Surrogate-model predictions

Within estimated r²SCAN+rVV10, hexagonal LaCu2(0001)/3C-Ag(100) is found to have a work of interfacial separation of 2.17 J/m².

cubic LaSn3(100)/monoclinic Ga2O3(100) was studied in estimated r²SCAN+rVV10 (remark: this method failed a lab check: work of separation), where its work of interfacial separation equals 0.94 J/m².

Within estimated r²SCAN+rVV10, C2/m TiO(001) on Fm-3m Rh(111) is found to have a work of interfacial separation of 3.79 J/m².

SnSe(010) [Cmcm]/orthorhombic YCuS2(100) was studied in estimated r²SCAN+rVV10, where its work of interfacial separation equals 0.37 J/m².

Within estimated r²SCAN+rVV10, the Bi(0001)/X2 oxyorthosilicate-type Y2SiO5(001) interface (remark: this method failed a lab check: a work of adhesion's change between two substrates) is found to have a work of separation (WoS) of 0.43 J/m².

Within estimated r²SCAN+rVV10, Co2Si-type Ni2Ge(001)/γ-KNO3(11-20) (remark: this method failed a lab check: work of separation) is found to have a work of interfacial separation of 0.81 J/m².

Within estimated r²SCAN+rVV10, P6/mmm SrPd5(0001) on P21/m Ir4Si5(001) is found to have a work of interfacial separation of 4.46 J/m².

Within estimated r²SCAN+rVV10, hexagonal Nb3Te4(10-10)/cubic RuAl(110) is found to have a work of interfacial separation of 1.9 J/m².

Pnma CaZrO3(100) on Pnma GdScO3(001) was studied in estimated r²SCAN+rVV10, where its work of interfacial separation equals 3.04 J/m².

A15 Nb3Au(110)/tetragonal Cu2ZnGeS4(110) was studied in estimated r²SCAN+rVV10 (remark: this method failed a lab check: work of separation), where its work of interfacial separation equals 2.76 J/m².

hexagonal WN(0001)/cubic CaSe(100) was studied in estimated r²SCAN+rVV10 (remark: this method failed a lab check: work of separation), where its work of interfacial separation equals 1.25 J/m².

Within estimated r²SCAN+rVV10, tetragonal Bi2O2Se(101)/tetragonal SnO(001) is found to have a work of interfacial separation of 0.33 J/m².

rhombohedral Ni3C(01-12)/hexagonal PtSn(10-10) was studied in estimated r²SCAN+rVV10, where its work of interfacial separation equals 2.98 J/m².

Cmcm DyCl3(010) on P21/m Bi2In4S9(100) was studied in estimated r²SCAN+rVV10, where its work of interfacial separation equals 0.19 J/m².

Within estimated r²SCAN+rVV10, tetragonal Zr3Te(110)/tetragonal ThOS(001) (remark: this method failed a lab check: work of separation) is found to have a work of interfacial separation of 2.27 J/m².

cotunnite-type BaH2(001)/orthorhombic GeS(100) was studied in estimated r²SCAN+rVV10, where its work of interfacial separation equals 0.51 J/m².

cubic HfRu(100)/hexagonal SrAs(10-10) was studied in estimated r²SCAN+rVV10 (remark: this method failed a lab check: work of separation), where its work of interfacial separation equals 2.44 J/m².

trigonal TiSe2(0001)/cubic HoTe(100) was studied in estimated r²SCAN+rVV10, where its work of interfacial separation equals 0.98 J/m².

trigonal GeO2(10-11)/hexagonal BaNiO3(11-20) was studied in estimated r²SCAN+rVV10, where its work of interfacial separation equals 1.47 J/m².

rhombohedral Bi2GeTe4(0001)/rhombohedral NaNO3(0001) was studied in estimated r²SCAN+rVV10, where its work of interfacial separation equals 0.16 J/m².

Within estimated r²SCAN+rVV10, B2 NdCd(111)/tetragonal CoPt(101) is found to have a work of interfacial separation of 3.41 J/m².

Pt3Sn(111) on ReB2(11−20) (rhenium diboride structure) was studied in estimated r²SCAN+rVV10 (remark: this method has passed no lab check, and failed one on pairs that react), where its work of separation (WoS) equals 3.91 J/m².

I4/mmm Sr2TiO4(001) on F-43m GaP(100) was studied in estimated r²SCAN+rVV10, where its work of interfacial separation equals 1.25 J/m².

Pm-3m ZrRh3(110) on Pmmn Cu3Ge(001) was studied in estimated r²SCAN+rVV10, where its work of interfacial separation equals 3.53 J/m².

tetragonal Zr3Te(110)/matlockite-type CaHBr(001) was studied in estimated r²SCAN+rVV10 (remark: this method failed a lab check: work of separation), where its work of interfacial separation equals 0.53 J/m².

Within estimated r²SCAN+rVV10, Cmcm YSi(001) on Pnma NiGe(101) is found to have a work of interfacial separation of 2.46 J/m².

I4/mmm TiAl3(001) on Pm-3m TbMg(100) was studied in estimated r²SCAN+rVV10, where its work of interfacial separation equals 2.95 J/m².

Within estimated r²SCAN+rVV10, fcc Cu(110)/tetragonal AgInSe2(101) (remark: this method failed a lab check: work of separation) is found to have a work of interfacial separation of 1.62 J/m².

Within estimated r²SCAN+rVV10, delafossite PtCoO2(0001)/cubic Sc3InN(110) is found to have a work of interfacial separation of 4.99 J/m².

Within estimated r²SCAN+rVV10, cubic YH2(111)/body-centered cubic Li(111) is found to have a work of interfacial separation of 0.9 J/m².

Fm-3m PrH2(111) on Im-3m Nb(110) was studied in estimated r²SCAN+rVV10, where its work of interfacial separation equals 2.35 J/m².

tetragonal Hf3Si2(110)/cubic Fe(110) was studied in estimated r²SCAN+rVV10, where its work of interfacial separation equals 4.26 J/m².